Estimates, from a fitted model

Columns: ML-estimated heat of formation [eV atom⁻¹]; ML-estimated volume per atom [Å³]; ML-estimated shear modulus [GPa]; ML-estimated thermal conductivity [W m⁻¹ K⁻¹]; ML-estimated Debye temperature θ_D [K]
Cl$_6$IIrRb$_3$: -1.48 30.3 7.5 0.49 140
H$_8$MnO$_8$: -0.91 9.26 9 2.2 320
Ga$_2$H$_8$Mg: 0.00 13.66 7.6 4.4 270
DyMg$_9$As$_7$ (dysprosium magnesium arsenide): -0.85 22.5 37 2.8 350
Ce$_{2.7}$Fe$_{0.3}$InO$_{0.87}$ (cerium iron indium oxide) (space group Pm-3m): -1.36 24.6 33 1.1 210
intermetallic BaPd$_3$: -0.49 19.80 34 37 220
KReSe4: -0.55 28.3 8.0 1.3 140
NaBrF2O2: -1.10 15.37 12 1.1 250
AlO$_3$Rb$_3$: -2.25 19.62 16 1.1 250
Rb$_2$NaMoCl$_6$ (rubidium sodium molybdenum chloride): -1.86 27.5 10 0.9 200
MgP (magnesium phosphide): -0.68 19.67 37 3.6 460
TbNaF$_4$ (terbium sodium fluoride): -3.99 12.92 35 4.1 380
intermetallic GdIr: -0.70 20.5 41 20 210
Tl8HfTe6: -0.41 32.2 14 0.39 120
Ta4Pb: 0.01 18.90 61 14 220
NbO3: -2.63 13.20 57 4.0 440
La$_4$MnSSe$_8$Sr$_2$: -2.14 26.5 29 1.0 230
V$_{0.8}$Cr$_{0.2}$Se$_{1.043}$ (vanadium chromium selenide): -0.87 17.52 44 2.8 300
InHg$_3$Br$_9$ (indium mercury bromide): -0.73 33.1 6.2 0.39 100
CdFHS: -1.20 15.55 15 1.9 230
CGe: 0.12 11.92 160 536 740
CaO2: -2.26 12.15 56 5.5 560
intermetallic Zr$_3$Fe$_2$: -0.20 18.05 40 6.2 300
Y5Pd4: -0.84 23.0 19 6.6 190